Within ML-r2SCAN shifted to the HSE06 gap, YHg2Cl7 [#92] is found to have a birefringence at long wavelengths of 0.050.
LaInCrN4 [#11] was studied in ML-r2SCAN shifted to the HSE06 gap, where its birefringence at long wavelengths equals 0.176.
Sm(NH2SO3)3·2H2O [#2] was studied in ML-r2SCAN+rVV10 shifted to the HSE06 gap, where its birefringence at long wavelengths equals 0.0252.
Within ML-r2SCAN+U shifted to the HSE06 gap, CaCuCdF6 [#5] is found to have a birefringence at long wavelengths of 0.037.
Within ML-r2SCAN shifted to the HSE06 gap, Ca2AsH [#129] is found to have a birefringence at long wavelengths of 0.0259.
NaZn4As3 [P4/mmm] was studied in ML-r2SCAN shifted to the HSE06 gap, where its birefringence at long wavelengths equals 0.167.
Within ML-r2SCAN+rVV10 shifted to the HSE06 gap, P14H18BrF2NO3 [#4] is found to have a birefringence at long wavelengths of 0.088.
magnesium zirconium molybdate [#33] was studied in ML-r2SCAN shifted to the HSE06 gap, where its birefringence at long wavelengths equals 0.0101.
Ba2GeF8 [#12] was studied in ML-r2SCAN shifted to the HSE06 gap, where its birefringence at long wavelengths equals 0.0169.
Within ML-r2SCAN shifted to the HSE06 gap, Li4Cd2SnGeO8 [Pm] is found to have a birefringence at long wavelengths of 0.034.
Te4Pb4SeBr8 [#139] was studied in ML-r2SCAN+rVV10 shifted to the HSE06 gap, where its birefringence at long wavelengths equals 0.40.
TiV2WO6 [R3] was studied in ML-r2SCAN+U shifted to the HSE06 gap, where its birefringence at long wavelengths equals 0.092.
Within ML-r2SCAN shifted to the HSE06 gap, MgZrH4S [#160] is found to have a birefringence at long wavelengths of 0.221.
CaW(BO3)2 [#148] was studied in ML-r2SCAN shifted to the HSE06 gap, where its birefringence at long wavelengths equals 0.094.
Fr3Rb4KF8 [P1] was studied in ML-r2SCAN shifted to the HSE06 gap, where its birefringence at long wavelengths equals 0.0016.
Cs2MnW3O12 [R-3m] was studied in ML-r2SCAN+U shifted to the HSE06 gap, where its birefringence at long wavelengths equals 0.108.
Na2Nb4O7(TeO3)4 [#2] was studied in ML-r2SCAN shifted to the HSE06 gap, where its birefringence at long wavelengths equals 0.128.
Cs2NaTlAg2P2 [P21/m] was studied in ML-r2SCAN+rVV10 shifted to the HSE06 gap, where its birefringence at long wavelengths equals 0.50.
Within ML-r2SCAN shifted to the HSE06 gap, BaSrCa4O6 [#156] is found to have a birefringence at long wavelengths of 0.0130.
Within ML-r2SCAN shifted to the HSE06 gap, Zn4O(SbO4)2 [#14] is found to have a birefringence at long wavelengths of 0.029.
Within ML-r2SCAN shifted to the HSE06 gap, RaLaZnNbO6 [#1] is found to have a birefringence at long wavelengths of 0.033.
Within ML-r2SCAN+rVV10 shifted to the HSE06 gap, PtIBr3 [Cc] is found to have a birefringence at long wavelengths of 0.35.
Within ML-r2SCAN+rVV10 shifted to the HSE06 gap, Rb3PuBr6 [#14] is found to have a birefringence at long wavelengths of 0.0083.
Li4IrO5 [#2] was studied in ML-r2SCAN shifted to the HSE06 gap, where its birefringence at long wavelengths equals 0.247.